Learned estimates of DFT results for real and hypothetical materials

compound, theory, remark, result
BaNiO3(10-10) (P63/mmc)/TiO2(110) (P42/mnm) interface, ML-r2SCAN+rVV10 with HSE06 band edges, -, VBO (BaNiO3 − TiO2) 0.69 eV
Li2PdO2(001) (Immm)/Au2O3(010) (Fdd2) interface, ML-r2SCAN+rVV10 with HSE06 band edges, -, VBO (Li2PdO2 − Au2O3) -0.04 eV
RuP2(101) (Pnnm)/YCuO2(11-20) (P63/mmc) interface, ML-r2SCAN+rVV10 with HSE06 band edges, -, VBO (RuP2 − YCuO2) 1.26 eV
BaO2(001) (I4/mmm)/InP(110) (F-43m) interface, ML-r2SCAN+rVV10 with HSE06 band edges, -, VBO (BaO2 − InP) -1.03 eV
AgAlTe2(101) (I-42d)/SrZn2As2(10-11) (P-3m1) interface, ML-r2SCAN+rVV10 with HSE06 band edges, -, VBO (AgAlTe2 − SrZn2As2) -0.96 eV
F-43m ErNiSb(110) on R-3m RbSmS2(10-14), ML-r2SCAN+rVV10 with HSE06 band edges, 4f levels left out, VBO (ErNiSb − RbSmS2) 2.40 eV
RuSe2(100) (Pa-3)/SrTiO3(100) (Pm-3m) interface, ML-r2SCAN+rVV10 with HSE06 band edges, -, VBO (RuSe2 − SrTiO3) 0.69 eV
Cu2ZnSiS4(010) (Pmn21)/SnO2(101) (P42/mnm) interface, ML-r2SCAN+rVV10 with HSE06 band edges, -, VBO (Cu2ZnSiS4 − SnO2) 2.27 eV
AlSb(110) (F-43m)/Y2O3(110) (Ia-3) interface, ML-r2SCAN+rVV10 with HSE06 band edges, -, VBO (AlSb − Y2O3) 3.14 eV
ScNiSb(110) (F-43m)/CaZn2As2(10-11) (P-3m1) interface, ML-r2SCAN+rVV10 with HSE06 band edges, -, VBO (ScNiSb − CaZn2As2) 0.35 eV
"BeS(110) (F-43m)/Bi2SiO5(100) (Cmc21) interface, lattice match 4", ML-r2SCAN+rVV10 with HSE06 band edges, -, VBO (BeS − Bi2SiO5) 1.40 eV
AlInN2(010) (Pmc21) [wurtzite (10-10)]/LaGaO3(100) (Pnma) interface, ML-r2SCAN+rVV10 with HSE06 band edges, -, VBO (AlInN2 − LaGaO3) 1.77 eV
NaF(100) (Fm-3m)/BaSnO3(110) (Pm-3m) interface, ML-r2SCAN+rVV10 with HSE06 band edges, -, VBO (NaF − BaSnO3) -2.24 eV
Ba4As2O(101) (I4/mmm)/As2Te3(001) (C2/m) interface, ML-r2SCAN+rVV10 with HSE06 band edges, -, VBO (Ba4As2O − As2Te3) 0.22 eV
GaN(10-10) (P63mc)/FeSe2(010) (Pnnm) interface, ML-r2SCAN+rVV10 with HSE06 band edges, -, VBO (GaN − FeSe2) -1.11 eV
BaF2(111) (Fm-3m)/LaGaO3(100) (Pnma) interface, ML-r2SCAN+rVV10 with HSE06 band edges, -, VBO (BaF2 − LaGaO3) -2.54 eV